These calculated values have been blurred a little, so none is exact

Compound & Case & Method & Binding energy E$_b$ (> 0 is attractive) for N$_{\mathrm{O}}$ (q = -1) + H$_{\mathrm{i}}$ (q = +1) ⇌ (N$_{\mathrm{O}}$-H$_{\mathrm{i}}$) (q = 0) [eV] \\
\hline
C-type yttrium oxide & nitrogen dopant on an oxygen site adjacent to hydrogen at an interstitial site & approximate HSE06 & 1.82 \\